# Approximate values from a learned model for possibly hypothetical materials (not first-principles results)

According to ML-DFT-r2SCAN, the interface between HfNi$_{2}$Ga and 4H-SiC(0001) has a specific interfacial energy of 1.48 J/m².
At the ML-DFT-r2SCAN level, the interface between NbRh$_{3}$ and InP(100) shows a specific interfacial energy of 0.07 J/m².
According to ML-DFT-r2SCAN, the interface between Mo$_{3}$Os and SiGe(110) has a specific interfacial energy of 0.89 J/m².
At the ML-DFT-r2SCAN level, the interface between La$_{3}$In and BAs(110) shows a specific interfacial energy of -1.71 J/m².
According to ML-DFT-r2SCAN, CrB on InAlAs2(001) has a specific interfacial energy of 2.18 J/m².
According to ML-DFT-r2SCAN, TiH2 on AlGaN2(0001) has a specific interfacial energy of -0.62 J/m².
At the ML-DFT-r2SCAN level, VIr3 on AlGaN2(10-10) shows a specific interfacial energy of 2.49 J/m².
According to ML-DFT-r2SCAN, the interface between YB$_{12}$ and AlN(000$\bar{1}$) has a specific interfacial energy of 1.93 J/m².